Estimated by a model fitted to DFT

hexagonal Y5Ge3(10-10) on tetragonal Sn(101) | ML-predicted r²SCAN+rVV10 | work of separation per unit area: 2.23 J/m2
W(110) (Im-3m) on trigonal Ta2C(10-10) | ML-predicted r²SCAN+rVV10 | work of separation per unit area: 6.56 J/m2
I4/mmm In(001) on R-3m NaInSe2(11-20) | ML-predicted r²SCAN+rVV10 (remark: this method failed a lab check: work of separation) | work of separation per unit area: 0.66 J/m2
tetragonal Sr2Nb5O9(001) on cubic FeNi3(111) | ML-predicted r²SCAN+rVV10 | work of separation per unit area: 2 J/m2
tetragonal GeO2(100) on cubic SrTiO3(100) | ML-predicted r²SCAN+rVV10 | work of separation per unit area: 0.93 J/m2
tetragonal Zr9S2(001) on monoclinic ScNbO4(010) | ML-predicted r²SCAN+rVV10 (remark: this method failed a lab check: work of separation) | work of separation per unit area: 2.32 J/m2
monoclinic Ta6S(001) on tetragonal W5Si3(101) | ML-predicted r²SCAN+rVV10 | work of separation per unit area: 5.15 J/m2
tetragonal K2UO4(001) on hexagonal SrAs(10-10) | ML-predicted r²SCAN+rVV10 | work of separation per unit area: 0.45 J/m2
Pm-3n Nb3Pt(110) on P4/mmm K2PdCl4(001) | ML-predicted r²SCAN+rVV10 (remark: this method failed a lab check: work of separation) | work of separation per unit area: 1.89 J/m2
cubic NiMnSb(111) on tetragonal CoPt(001) | ML-predicted r²SCAN+rVV10 | work of separation per unit area: 4.07 J/m2
tetragonal CuAlSe2(110) on hexagonal LiO(11-20) | ML-predicted r²SCAN+rVV10 | work of separation per unit area: 0.9 J/m2
orthorhombic ZrSi2(021) on hexagonal Er(10-10) | ML-predicted r²SCAN+rVV10 | work of separation per unit area: 3.18 J/m2